Rough figures, taken from calculations and perturbed at random

approximate HSE06 predicts that Hf on the Al site beside Be in place of one Al atom in 2H-AlN has a neutral-state association energy of 4.36 eV. approximate HSE06 predicts that the V_O-V_O pair in hafnon, HfSiO4 has a binding energy (positive if they attract) (Fermi level at mid-gap) of 0.87 eV. approximate HSE06 gives the Al-on-Ga substitution and a vacancy on the O sublattice side by side in crystalline InGaZnO4, with Ga and Zn ordered in rows a defect-pair binding energy for Al_Ga(0) + v_O(+2) → Al_Ga–v_O(+2) of 0.33 eV. approximate HSE06 gives C substituting for Ga paired with Li at a Ga site in wurtzite GaN a neutral-state association energy of 4.56 eV.